Approximate values: calculated results with some random noise added.

Approximate r2SCAN lowest energy found relative to the nearest-neighbour configuration for defects 4.7 Å apart in charge state 0 for a gallium-on-arsenic antisite next to an arsenic-on-gallium antisite in zinc-blende gallium monoarsenide (#216): 1.31 eV.
What does approximate r2SCAN give for the band offset shift (In0.5Al0.5As − In0.5Ga0.5As) of In0.5Al0.5As on (001) In0.5Ga0.5As with P substitution for As at the interface (0.72×10¹⁴/cm²)? 0.0 eV.
The band offset CBM(Mo0.5W0.5Te2) − CBM(PtSSe) for Mo0.5W0.5Te2 on PtSSe, according to approximate r2SCAN+rVV10 with HSE06 band edges, is about -0.1 eV.
The impurity segregation energy from the bulk obtained with approximate r2SCAN (VASP, relaxed) for In for Si in plane 2 (site 4, with 1 Ti and 4 Si as neighbours) at a contact of amorphous Ti0.50Si0.50 on Si, sample 19 is about -1.09 eV.
Checked the approximate HSE06 Eb (positive = bound) for neutral pair from neutral constituents for zirconium-site yttrium next to hafnium-site titanium in hafnium zirconate (#7, ordered alloy phase) and got -0.29 eV.
The value we adopt for the approximate HSE06 + spin-orbit coupling impurity segregation energy from the bulk of substitutional P on Ge site 1 of plane 2, with 2 Ge and 2 Si nearest neighbors, in sample 2 of an amorphous Ti0.50(Si,Ge)0.50 contact to Si0.5Ge0.5 is about -0.55 eV.
Within approximate r2SCAN+rVV10 with HSE06 band edges, the band offset CBM(WSTe) − CBM(Mo0.5W0.5S2) for the WSTe/Mo0.5W0.5S2 vdW heterojunction comes to about 0.90 eV.
